{"compound": "cubic YNiBi(110) with a hexagonal K₃P(10-10) overlayer", "method": "ML-r2SCAN+rVV10 with HSE06 band edges", "barrier height for holes going from K₃P to YNiBi [eV]": -0.92}
{"compound": "brownmillerite Ba₂In₂O₅(100) with a cubic PbTiO₃(100) overlayer", "method": "ML-r2SCAN+rVV10 with HSE06 band edges", "barrier height for holes going from PbTiO₃ to Ba₂In₂O₅ [eV]": -1.07}
{"compound": "orthorhombic FeSe₂(010) with a tetragonal SnO(001) overlayer", "method": "ML-r2SCAN+rVV10 with HSE06 band edges", "barrier height for holes going from SnO to FeSe₂ [eV]": 0.33}
{"compound": "Pm-3m CsBr(110) on I-42d MgGeAs2(100)", "method": "ML-r2SCAN+rVV10 with HSE06 band edges", "barrier height for holes going from CsBr to MgGeAs₂ [eV]": -2.68}
{"compound": "monoclinic As₂Te₃(100) with a rhombohedral Ba₃Nb₂O₈(01-12) overlayer", "method": "ML-r2SCAN+rVV10 with HSE06 band edges", "barrier height for holes going from Ba₃Nb₂O₈ to As₂Te₃ [eV]": -2.34}
{"compound": "monoclinic V₂O₅(001) with a zinc-blende AlSb(110) overlayer", "method": "ML-r2SCAN+rVV10 with HSE06 band edges", "barrier height for holes going from AlSb to V₂O₅ [eV]": 2.18}
{"compound": "monoclinic Ba₃As₁₄(010) with a cubic CdS(110) overlayer", "method": "ML-r2SCAN+rVV10 with HSE06 band edges", "barrier height for holes going from CdS to Ba₃As₁₄ [eV]": -0.88}
{"compound": "Fm-3m PbS(100) on Fm-3m PbS(110)", "method": "ML-r2SCAN+rVV10 with HSE06 band edges", "barrier height for holes going from the film to the substrate [eV]": 0.09}
{"compound": "cubic NaBr(100) with a wurtz-stannite Cu₂CdSiS₄(010) overlayer", "method": "ML-r2SCAN+rVV10 with HSE06 band edges", "barrier height for holes going from Cu₂CdSiS₄ to NaBr [eV]": 1.49}
{"compound": "SiO₂(001) (P4₁2₁2) with a tetragonal RuIn₃(001) overlayer", "method": "ML-r2SCAN+rVV10 with HSE06 band edges", "barrier height for holes going from RuIn₃ to SiO₂ [eV]": 4.20}
{"compound": "hexagonal PrBr₃(10-11) with a tetragonal Cu₂HgSiTe₄(110) overlayer", "method": "ML-r2SCAN+rVV10 with HSE06 band edges", "remark": "4f levels left out", "barrier height for holes going from Cu₂HgSiTe₄ to PrBr₃ [eV]": 2.49}
{"compound": "cubic InP(110) with a rhombohedral RbLaO₂(10-14) overlayer, lattice match 2", "method": "ML-r2SCAN+rVV10 with HSE06 band edges", "barrier height for holes going from RbLaO₂ to InP [eV]": -1.01}
{"compound": "tetragonal CuGaSe₂(110) with an orthorhombic SrH₂(100) overlayer", "method": "ML-r2SCAN+rVV10 with HSE06 band edges", "barrier height for holes going from SrH₂ to CuGaSe₂ [eV]": -1.54}
{"compound": "tetragonal CuGaS₂(101) with a cubic ScPtSb(110) overlayer, lattice match 2", "method": "ML-r2SCAN+rVV10 with HSE06 band edges", "barrier height for holes going from ScPtSb to CuGaS₂ [eV]": 1.21}
{"compound": "P212121 BaGeO3(001) on F-43m NbFeSb(100), fit 3", "method": "ML-r2SCAN+rVV10 with HSE06 band edges", "barrier height for holes going from BaGeO₃ to NbFeSb [eV]": -3.94}
{"compound": "Amm2 BaTiO3(100) on R-3m NiCl2(0001)", "method": "ML-r2SCAN+rVV10 with HSE06 band edges", "barrier height for holes going from BaTiO₃ to NiCl₂ [eV]": 1.38}
{"compound": "hexagonal ZnO(10-10) with an orthorhombic ScAlN₂(110) [wurtzite (10-10)] overlayer", "method": "ML-r2SCAN+rVV10 with HSE06 band edges", "barrier height for holes going from ScAlN₂ to ZnO [eV]": 0.83}
{"compound": "rhombohedral KErTe₂(10-14) with a rhombohedral CdCl₂(0001) overlayer", "method": "ML-r2SCAN+rVV10 with HSE06 band edges", "remark": "4f levels left out", "barrier height for holes going from CdCl₂ to KErTe₂ [eV]": -4.36}
{"compound": "trigonal Sm₂O₂S(0001) with an orthorhombic Ta₃N₅(001) overlayer, lattice match 3", "method": "ML-r2SCAN+rVV10 with HSE06 band edges", "remark": "4f levels left out", "barrier height for holes going from Ta₃N₅ to Sm₂O₂S [eV]": 0.46}
{"compound": "tetragonal Cu₂S(100) with an orthorhombic AlGaN₂(010) [wurtzite (10-10)] overlayer", "method": "ML-r2SCAN+rVV10 with HSE06 band edges", "barrier height for holes going from AlGaN₂ to Cu₂S [eV]": -1.45}
{"compound": "Cm AlGa3N4(010) [wurtzite (11-20)] on Fm-3m RbBr(100)", "method": "ML-r2SCAN+rVV10 with HSE06 band edges", "barrier height for holes going from AlGa₃N₄ to RbBr [eV]": 1.37}
{"compound": "cubic SrSe(100) with a cubic Ba₂MgWO₆(111) overlayer", "method": "ML-r2SCAN+rVV10 with HSE06 band edges", "barrier height for holes going from Ba₂MgWO₆ to SrSe [eV]": -1.80}
{"compound": "fluorite CaF₂(110) with a rhombohedral SrNiF₆(10-10) overlayer", "method": "ML-r2SCAN+rVV10 with HSE06 band edges", "barrier height for holes going from SrNiF₆ to CaF₂ [eV]": -1.46}
{"compound": "hexagonal Si₃N₄(0001) with a trigonal SnS₂(0001) overlayer", "method": "ML-r2SCAN+rVV10 with HSE06 band edges", "barrier height for holes going from SnS₂ to Si₃N₄ [eV]": -1.06}
{"compound": "cubic BP(100) with a δ-ZnCl₂(010) overlayer", "method": "ML-r2SCAN+rVV10 with HSE06 band edges", "barrier height for holes going from ZnCl₂ to BP [eV]": -2.96}
{"compound": "hexagonal CuScO₂(11-20) with a Ca₂HgO₃(001) (C2/c) overlayer", "method": "ML-r2SCAN+rVV10 with HSE06 band edges", "barrier height for holes going from Ca₂HgO₃ to CuScO₂ [eV]": -1.08}
{"compound": "triclinic HfZrO₄(001) [baddeleyite (001)] with a cubic SrF₂(110) overlayer", "method": "ML-r2SCAN+rVV10 with HSE06 band edges", "barrier height for holes going from SrF₂ to HfZrO₄ [eV]": -2.55}
{"compound": "P42/nmc ZrO2(001) on P4/nmm LiOH(001)", "method": "ML-r2SCAN+rVV10 with HSE06 band edges", "barrier height for holes going from ZrO₂ to LiOH [eV]": -0.65}
{"compound": "rhombohedral Al₂O₃(0001) with a cubic NbRuSb(110) overlayer", "method": "ML-r2SCAN+rVV10 with HSE06 band edges", "barrier height for holes going from NbRuSb to Al₂O₃ [eV]": 3.53}
{"compound": "tetragonal InGaP₂(001) [zincblende (100)] with a trigonal BeF₂(10-10) overlayer", "method": "ML-r2SCAN+rVV10 with HSE06 band edges", "barrier height for holes going from BeF₂ to InGaP₂ [eV]": -6.33}
{"compound": "rhombohedral LaAlO₃(11-20) with a wurtz-stannite Cu₂ZnSiS₄(010) overlayer", "method": "ML-r2SCAN+rVV10 with HSE06 band edges", "barrier height for holes going from Cu₂ZnSiS₄ to LaAlO₃ [eV]": 2.32}
{"compound": "hexagonal MoS₂(0001) with a cubic Cu₃TaSe₄(110) overlayer", "method": "ML-r2SCAN+rVV10 with HSE06 band edges", "barrier height for holes going from Cu₃TaSe₄ to MoS₂ [eV]": 0.64}